These calculated values have been blurred a little, so none is exact

At the approximate HSE06 hybrid DFT level, the (N_O–Ta_Hf) defect complex in ferroelectric orthorhombic hafnium(IV) oxide shows a (4+/3+) CTL above the VBM of 1.18 eV.
According to approximate HSE06 hybrid DFT, the (Al_Zr–Ta_Hf) defect complex in monoclinic HfZrO₄ (hafnium zirconate) (Pc, monoclinic) (ordered arrangement of the alloy atoms) has a (−/2−) CTL above the VBM of 4.76 eV.